Approximate values from a learned model for materials that may not exist (not first-principles results):

trigonal Sr₆Ca₆VSb₃As₆ [No. 164], (0001) face, from the bulk band edges by ML-r2SCAN+rVV10 -> ionization potential 2.54 eV
BaTaReO7 [R-3] by ML-DFT (r2SCAN) -> electronic part of the relative permittivity (εel) 3.72
Mg3HgO4 [Cmmm], (100) surface by ML-DFT (r2SCAN) -> ionization potential 4.91 eV
ZrO₂ (100) (polar orthorhombic hafnia type) with a Zr (0001) overlayer by ML-r2SCAN+rVV10 with HSE06 band edges -> n-type Schottky barrier 1.07 eV
orthorhombic CaSr₂PdO₅ [No. 71] by ML-hybrid DFT (HSE06) -> electronic part of the relative permittivity (εel) 5.05
monoclinic Gd₂SnO [No. 14], (010) face by ML-DFT (r2SCAN) -> surface energy per unit area 0.94 J m⁻²
Na2LiAlAs2 [Cmce], (010) surface, from the bulk band edges by ML-hybrid DFT (HSE06) -> ionization potential 3.01 eV
AlZn8In3Sb32Au4 [R3], temperature: 300 by ML-DFT (r2SCAN) -> isotopically pure average lattice thermal conductivity at 300 K (r2SCAN, BTE) 1.15 W m⁻¹ K⁻¹